Calculated results with some random noise added

approximate HSE06 run on α-Al2O3, complex of the O vacancy and a vacant O site (remark: v_O–v_O(-4) may not be converged; the host may rearrange around v_O–v_O(-4)) finished: -2/-4 transition level relative to the CBM (downward) = -0.03 eV
approximate HSE06 run on ZB GaAs, S_As-S_As pair (remark: the host may rearrange around S_As–S_As(0)) finished: transition level below conduction band (+2/0) = 0.24 eV
approximate HSE06 run on α-quartz SiO2, N on O's site next to Zr on Si's site finished: charge transition level (+2/+1) below the conduction band minimum = 5.64 eV
approximate HSE06 run on rhombohedral LaAlO3, hydrogen interstitial beside substitutional calcium on the lanthanum sublattice finished: E_C − ε(0/-2) = 0.44 eV